Surrogate-model predictions

formula & functional & remark & result \\
\hline
film of cubic MgAu (111) on cubic ScPt (110) & ML-estimated r2SCAN+rVV10 & - & work of interfacial separation 2 J/m² \\
Fm-3m HoTe(100) on P-3m1 TiSe2(0001) & ML-estimated r2SCAN+rVV10 & - & work of interfacial separation 0.9 J/m² \\
Cmc21 WP2(010) on I41/amd YSi2(101) & ML-estimated r2SCAN+rVV10 & - & work of interfacial separation 2.1 J/m² \\
film of orthorhombic CaTiO3 (010) on tetragonal BaMoO4 (112) & ML-estimated r2SCAN+rVV10 & - & work of interfacial separation 0.9 J/m² \\
Pd (001) on a Ga-terminated Ti2GaC (0001) substrate & ML-estimated r2SCAN+rVV10 & this method has passed no lab check, and failed one on pairs that react & work of separation (WoS) 4.6 J/m² \\
film of hexagonal SrIn2P2 (0001) on cubic Ar (110) & ML-estimated r2SCAN+rVV10 & - & work of interfacial separation 0.1 J/m² \\
film of trigonal Ag2F (10-10) on FeB-type ZrGe (001) & ML-estimated r2SCAN+rVV10 & - & work of interfacial separation 2.1 J/m² \\
film of tetragonal TiAl3 (001) on TiSi2 (010) [Cmcm] & ML-estimated r2SCAN+rVV10 & - & work of interfacial separation 3.6 J/m² \\
film of hexagonal Nb2GaC (0001) on rhombohedral Sb2Te2Se (0001) & ML-estimated r2SCAN+rVV10 & this method failed a lab check: work of separation & work of interfacial separation 2.5 J/m² \\
film of cementite-type Cr3C (001) on trigonal SiO2 (01-11) & ML-estimated r2SCAN+rVV10 & this method failed a lab check: work of separation & work of interfacial separation 2.6 J/m² \\
film of cubic NaBr (100) on orthorhombic SrHfO3 (010) & ML-estimated r2SCAN+rVV10 & - & work of interfacial separation 1.1 J/m² \\
film of orthorhombic Pb3O4 (110) on cubic SrF2 (111) & ML-estimated r2SCAN+rVV10 & - & work of interfacial separation 0.3 J/m² \\
AgMg (110) on a NiSi2 (110) substrate & ML-estimated r2SCAN+rVV10 & this method has passed no lab check, and failed one on pairs that react & work of separation (WoS) 2 J/m² \\
film of cubic PbTe (110) on tetragonal CuGaS2 (110) & ML-estimated r2SCAN+rVV10 & - & work of interfacial separation 0.5 J/m² \\
R-3m RbNdS2(10-11) on I4/mmm La2O2Te(102) & ML-estimated r2SCAN+rVV10 & - & work of interfacial separation 0.6 J/m² \\
film of MAX-phase V2GaC (10-10) on monoclinic AlWO4 (20-1) & ML-estimated r2SCAN+rVV10 & this method failed a lab check: work of separation & work of interfacial separation 1.7 J/m² \\
film of rhombohedral Bi (01-12) on cubic Fe4N (111) & ML-estimated r2SCAN+rVV10 & - & work of interfacial separation 2.6 J/m² \\
film of marcasite-type CuSe2 (010) on tetragonal Nb5Ge3 (110) & ML-estimated r2SCAN+rVV10 & - & work of interfacial separation 3.3 J/m² \\
Fd-3m PrPt2(110) on F-43m ZnS(110) & ML-estimated r2SCAN+rVV10 & this method failed a lab check: work of separation & work of interfacial separation 1.6 J/m² \\
film of C15 ZrW2 (100) on tetragonal YSi2 (001) & ML-estimated r2SCAN+rVV10 & - & work of interfacial separation 4.2 J/m² \\
film of orthorhombic antiperovskite Sr3SiO (010) on tetragonal CaO2 (001) & ML-estimated r2SCAN+rVV10 & - & work of interfacial separation 1.3 J/m² \\
film of tetragonal BaWO4 (101) on tetragonal TlInSe2 (100) & ML-estimated r2SCAN+rVV10 & - & work of interfacial separation 0.2 J/m² \\
film of monoclinic Ta6S (001) on fcc Ag (111) & ML-estimated r2SCAN+rVV10 & - & work of interfacial separation 2.9 J/m² \\
film of Heusler Co2FeGa (100) on rhombohedral RbSmSe2 (10-14) & ML-estimated r2SCAN+rVV10 & this method failed a lab check: work of separation & work of interfacial separation 1.4 J/m² \\
Fm-3m Rh(111) on P21/m TaSe3(10-1) & ML-estimated r2SCAN+rVV10 & - & work of interfacial separation 1.2 J/m² \\
film of tetragonal Ca3BN3 (110) on rhombohedral KBrO3 (11-20) & ML-estimated r2SCAN+rVV10 & - & work of interfacial separation 0.8 J/m² \\
film of hexagonal Zr (10-11) on trigonal SiTe2 (0001) & ML-estimated r2SCAN+rVV10 & - & work of interfacial separation 3 J/m² \\
film of tetragonal Hf3Si2 (100) on orthorhombic Zr2Se (110) & ML-estimated r2SCAN+rVV10 & - & work of interfacial separation 4 J/m² \\
film of trigonal CaZn2P2 (10-11) on rhombohedral InF3 (01-12) & ML-estimated r2SCAN+rVV10 & - & work of interfacial separation 0.8 J/m² \\
Cmcm TaB(111) on P6/mmm La10Si8O3(10-10) & ML-estimated r2SCAN+rVV10 & - & work of interfacial separation 2.7 J/m² \\
Cmcm Nb2B3(010) on P42/mnm Ti2N(110) & ML-estimated r2SCAN+rVV10 & - & work of interfacial separation 3.9 J/m² \\
Ce (111) on a MgF2 (100) substrate & ML-estimated r2SCAN+rVV10 & this method failed a lab check: a work of adhesion's change between two substrates & work of separation (WoS) 0.6 J/m² \\